Surrogate-model predictions

formula, functional, remark, work of separation [J/m2]
R-3m B13C2(01-15) on P63/mmc Tc(0001), ML-predicted r2SCAN+rVV10, -, 4.4
P-6m2 LiPd(10-11) on P212121 Ag2GeO3(001), ML-predicted r2SCAN+rVV10, this method failed a lab check: work of separation, 2.64
Pd (111)/PrCd (100), ML-predicted r2SCAN+rVV10, -, 4.17
LaSn3 (100)/MoGe2 (101), ML-predicted r2SCAN+rVV10, -, 2.16
Sr (001)/NiSi (210) interface, ML-predicted r2SCAN+rVV10, "this method has passed no lab check, and failed one on pairs that react", 2.23
PtSi (100)/ThNi2 (10-10), ML-predicted r2SCAN+rVV10, -, 4.31
I4/mcm Cr5B3(112) on R-3m B6P(01-12), ML-predicted r2SCAN+rVV10, this method failed a lab check: work of separation, 3.92
Sr2Nb5O9 (001)/ZnAl2O4 (100), ML-predicted r2SCAN+rVV10, this method failed a lab check: work of separation, 2.55
YH2 (111)/Nb3Pt (111), ML-predicted r2SCAN+rVV10, -, 2.71
RuO2 (110)/PtSn2 (110), ML-predicted r2SCAN+rVV10, -, 1.62
HfGe2 (010)/PrOBr (001), ML-predicted r2SCAN+rVV10, this method failed a lab check: work of separation, 0.37
VN (100)/Ti2O (0001), ML-predicted r2SCAN+rVV10, -, 4.29
ThSe2 (101)/Ca2Nb2O7 (110), ML-predicted r2SCAN+rVV10, -, 0.43
Y3Ge5 (011)/Ir3Si4 (100), ML-predicted r2SCAN+rVV10, -, 2.49
MoP (10-11)/ZrSi2 (021), ML-predicted r2SCAN+rVV10, -, 3.02
CaMg2N2 (0001)/La2O2Se (0001), ML-predicted r2SCAN+rVV10, -, 0.71
LaRh2 (100)/YbIn (110), ML-predicted r2SCAN+rVV10, -, 2.64
Li2S (110)/CaO (100), ML-predicted r2SCAN+rVV10, -, 0.5
RhTe (10-10)/SrY2O4 (100), ML-predicted r2SCAN+rVV10, this method failed a lab check: work of separation, 0.46
PtTe (0001)/Cd (0001), ML-predicted r2SCAN+rVV10, -, 0.72
Mg (0001)/Ta (110), ML-predicted r2SCAN+rVV10, -, 2.8
P-3m1 La2O2S(01-11) on Pnnm InS(010), ML-predicted r2SCAN+rVV10, -, 0.77
I4/mcm Ta2B(001) on Fm-3m RbI(100), ML-predicted r2SCAN+rVV10, this method failed a lab check: work of separation, 0.44
Pm-3m LiTl(110) on Cmcm YGe3(021), ML-predicted r2SCAN+rVV10, -, 1.27